Neural-network predictions (not simulated directly).

Calculations on a CdTe(110) (F-43m)/RuSi(110) (P2$_1$3) heterostructure with ML-r2SCAN+rVV10 with HSE06 band edges yield a valence band offset ΔE$_v$ (positive if lower in RuSi) of -0.95 eV. Calculations on Ba5Ta6O18 (space group R-3) with ML-DFT-r2SCAN yield a formation energy per atom of -3.20 eV atom⁻¹. Calculations on K$_6$O$_{12}$Ti (space group #1) with an ML model of a calculation of effective masses (r2SCAN on HSE06's structure, without spin-orbit coupling) yield an average hole effective mass of 19.4 m_0. Calculations on the N$_{O}$ defect in Ca$_4$Nb$_2$O$_9$ (space group #14) with ML-DFT-HSE06 (remark: further charges may be stable) yield a (0/+) CTL above the VBM of 2.14 eV.